Predictions of a model fitted to DFT for known or invented materials (not simulated directly).

formula; space group; case; theory; remark; result
NiCaO2; R-3m; -; ML-HSE06; -; high-frequency relative permittivity 4.04
VCu3Te4; P-43m; Au substitutional on Te; ML-r2SCAN+rVV10 with HSE06 band edges; further charges may be stable; donor level (+1/0) above Ev 0.26 eV